AgNb9O15(01-2) surface in No. 2 by an ML model of the study of adsorption in HSE06 (starting from r2SCAN+rVV10's structures) => E_ads of CO (HSE06) -1.51 eV
Ta5BeRu4 in P4/mmm by ML-r2SCAN => bulk modulus B 251 GPa
ZrIr3/InGaP2 (110) interface by ML-r2SCAN => specific interface energy γ_i 0.26 J m⁻²
Re(0001) on HfO2(210) (polar orthorhombic hafnia structure) by ML-r2SCAN+rVV10 (remark: this method failed a lab check) => work of separation (WoS) 1.58 J m⁻²